Estimates from a network trained on simulations for known or invented materials (not simulated directly):

With ML-HSEsol, we obtain for Cs2Si31Au2C37 [P41, tetragonal] (remark: without LO-TO splitting) a highest optical phonon frequency at Γ of 1117 cm-1.
With ML-r²SCAN, we obtain for RbLiHgTe2 [I-4m2, tetragonal] (remark: without LO-TO splitting) a highest optical phonon frequency at Γ of 306 cm-1.
Calculations on CeH2CP2O6 [C2/m, monoclinic] with ML-r²SCAN+U (remark: without LO-TO splitting) yield a highest optical phonon frequency at Γ of 3174 cm-1.
With ML-r²SCAN, we obtain for Nd2O2Po [Pbam, orthorhombic] (remark: without LO-TO splitting) a highest optical phonon frequency at Γ of 503 cm-1.
Calculations on CuCaRhO4 [Imma, orthorhombic] with ML-r²SCAN (remark: without LO-TO splitting) yield a highest optical phonon frequency at Γ of 623 cm-1.
With ML-r²SCAN, we obtain for Rb2Ti(OH)6 [R-3, rhombohedral] (remark: without LO-TO splitting) a highest optical phonon frequency at Γ of 3693 cm-1.
Calculations on BaCuO2 [Cmcm, orthorhombic] with ML-r²SCAN+U (remark: without LO-TO splitting) yield a highest optical phonon frequency at Γ of 563 cm-1.
Calculations on BaCaCo4O7 [Pna21] with ML-r²SCAN+U (remark: without LO-TO splitting) yield a highest optical phonon frequency at Γ of 703 cm-1.